{"formula": "Co3IrO6 (cobalt iridium oxide)", "sg": "Ia-3", "xc": "ML-DFT (r2SCAN)", "bulk modulus B [GPa]": 228}
{"formula": "AgGdZnSe3", "sg": "Cmcm", "case": "at 300 K", "xc": "ML-r2SCAN+rVV10", "κ_lat without phonon-isotope scattering [W/m-K]": 0.90}
{"formula": "Si0.5625Ge0.4375/GaAs, strained to Si0.25Ge0.75 (001)", "xc": "ML-HSE06+SOC", "remark": "this method failed a lab check", "valence-band offset (first layer minus the second layer) [eV]": 0.11}
{"formula": "BaZrN2", "sg": "I-42d", "xc": "ML-DFT (r2SCAN)", "effective mass of a hole (m*_h) [m0]": 1.16}
{"formula": "ZnAl2SnN4", "sg": "I-42m", "xc": "ML-DFT (r2SCAN)", "electronic dielectric permittivity ε_el (r2SCAN meta-GGA)": 5.29}
{"formula": "Hf8N7 (hafnium nitride)", "sg": "Fm-3m", "case": "neutral N vacancy, μ_N at the N-rich limit", "xc": "ML-DFT (r2SCAN)", "defect formation enthalpy ΔH_f [eV]": 2.73}
{"formula": "HfOs deposited on CdZnTe2(110)", "xc": "ML-DFT (r2SCAN)", "interface energy per unit area [J/m²]": 1.00}
{"formula": "interface between Bi(0001) and Sc2O3(110)", "xc": "ML-r2SCAN+rVV10 with HSE06 band edges", "electron barrier height [eV]": 2.93}
{"formula": "Sr2Ca(InO3)2", "sg": "R-3m", "xc": "ML-DFT (r2SCAN)", "electron band mass [m0]": 0.36}
{"formula": "Ba10Zn2Al2OsTa2W3O30", "sg": "Immm", "xc": "ML-r2SCAN+U", "total (electronic + ionic) dielectric constant": 34.2}
{"formula": "Y4V2Ga3Sn9", "sg": "P-3m1", "xc": "ML-r2SCAN+D4", "shear modulus G [GPa]": 44.7}
{"formula": "RbHf3ZnBP2O14", "sg": "C2/c", "xc": "ML-DFT (r2SCAN)", "electron band mass [m0]": 1.78}
{"formula": "RbBr(100)/CuAlS2(110) junction", "xc": "ML-r2SCAN+rVV10 with HSE06 band edges", "valence-band offset (film minus the substrate) [eV]": -1.70}
{"formula": "Tl(0001) on Sc2Si2O7(111) (thortveitite structure)", "xc": "ML-r2SCAN+rVV10 with HSE06 band edges", "electron barrier height [eV]": 1.82}
{"formula": "Sr3Pt2Al9 intermetallic", "sg": "Immm", "xc": "ML-DFT (r2SCAN)", "shear modulus G [GPa]": 46.9}
{"formula": "FH19Si20", "sg": "P41212", "xc": "ML-r2SCAN+rVV10", "effective mass of a hole (m*_h) [m0]": 2.58}
{"formula": "amorphous Si0.67Y0.23Ti0.1O1.15N0.49", "xc": "an ML model of a learned potential", "dens. [g/cm^3]": 3.35}
{"formula": "Cr2As3", "sg": "C2/m", "case": "(31-1) surface", "xc": "ML-DFT (r2SCAN)", "work function [eV]": 4.86}
{"formula": "Al3RhO6", "sg": "Pc", "xc": "ML-PBE0", "high-frequency dielectric constant": 3.92}
{"formula": "amorphous Ta0.6Ti0.4O2.3/GaN heterojunction", "xc": "ML-r2SCAN with hybrid band edges", "remark": "a learned potential made the glass; this method failed a lab check", "CBO (insulator relative to the semiconductor) [eV]": 0.97}
{"formula": "Y5Zn3CdGe2Sb5", "sg": "Fmmm", "xc": "ML-DFT (PBEsol)", "shear modulus G [GPa]": 37.9}
{"formula": "a-SiO2/a-HfO2 heterostructure with a ternary oxide interlayer of 75 cation% Tl and 25 cation% Ba", "xc": "ML-DFT (r2SCAN)", "remark": "a learned potential made the glass; this method failed a lab check; the HfO2 is largely crystalline", "ΔV_T [V]": -1.244}
{"formula": "Al0.625Ga0.375As0.4375P0.5625/In0.3125Al0.6875As on InP(110)", "xc": "ML-HSE06+SOC", "remark": "this method failed a lab check", "conduction-band offset (second layer minus the first layer) [eV]": 0.25}
{"formula": "Ca2RuH4 (calcium ruthenium hydride)", "sg": "Cmcm", "xc": "ML-DFT (r2SCAN)", "remark": "without LO-TO splitting", "top zone-centre optical mode [cm⁻¹]": 1712}